| Crystal | Space group | Case | Method | Remark | Result |
|---|---|---|---|---|---|
| tetragonal magnesium selenide | #136 | - | ML-r²SCAN | - | bulk modulus K 43.9 GPa |
| orthorhombic Sc₆Co₅Au | #71 | - | ML-r²SCAN | - | elastic shear modulus 63 GPa |
| BaCu/a-ZrO₂ stack | - | - | ML-r²SCAN | a learned potential made the glass; this method failed a lab check | WF_eff 3.56 eV |
| tetragonal Cs₃SnSb₃ | #132 | - | ML-r²SCAN+rVV10 | - | ΔEf -0.51 eV atom⁻¹ |
| Na2LaNpO6 | P21/c | - | ML-r²SCAN | without LO-TO splitting | maximum zone-center phonon frequency (no LO-TO splitting) 744 cm^-1 |
| orthorhombic SrLaCuSeS₂ | #63 | - | ML-HSE | - | predicted bandgap 2.25 eV |
| Mg(0001) coating on Sr-terminated SrZrO₃(010) | - | - | ML-r²SCAN+rVV10 | this method failed a lab check | reversible work per unit area to separate the interface into two free surfaces 0.72 J/m^2 |
| HfMn3Bi2As2 | P3m1 | - | ML-r²SCAN | - | plasma frequency ωp 2.80 eV |
| BaNb₄O₆(001) (P4/mmm)/FeAs₂(101) (Pnnm) junction | - | - | ML-r²SCAN+rVV10 | this method failed a lab check | work per unit area to separate the interface into two free surfaces 1.48 J/m^2 |
| cubic tricalcium diarsenide | #206 | - | ML-HSE | - | ion-clamped dielectric constant 5.78 |
| hexagonal aluminium | #194 | dilute Sr impurity | ML-r²SCAN | - | E_sol relative to the pure solute element 1.43 eV |
| rhombohedral CsNaBi₂P₂Pd₂(10-11) slab | #166 | - | ML-r²SCAN | - | γ_surf 0.37 J/m^2 |